# Estimates from a network trained on simulations for possibly hypothetical materials

Task: estimate the ML-HSE06 + SOC result for the Hg0.3125Zn0.6875S0.1875Se0.8125/In0.4375Al0.125Ga0.4375P interface grown on Ge(110) (remark: this method failed a lab check).
Answer: hole barrier from the first layer into the second 0.0 eV

Task: estimate the ML-r²SCAN result for MgBi2Nb2O9 in Cmc21.
Answer: shear modulus 58 GPa

Q: What does ML-r²SCAN+rVV10 give for a-Hf22As13Sb65 (remark: a learned potential made the glass)?
A: The formation energy is -0.2 eV/atom.

Task: estimate the ML-r²SCAN result for the B1 N2 Ta3 (031) surface in Immm.
Answer: surface energy 1.8 J/m2